According to ML-r2SCAN, a-Ca-Si-O-N (cation ratio Ca:Si = 67:33, N/(N+O) = 0.31) (remark: a learned potential made the glass) has a static relative permittivity εr of 12.8.